compound	space group	method	widest gap in the phonon density of states [cm⁻¹]
ordered Cd0.75Zn0.25Te	P-43m, no. 215	ML-r²SCAN+rVV10	6
SrCu2Hg2	I4/mmm	ML-DFT-r2SCAN	8
In2TeSO8	C222_1, no. 20	ML-DFT-r2SCAN	209
LiV2Cr6	Fd-3m	ML-DFT-r2SCAN	27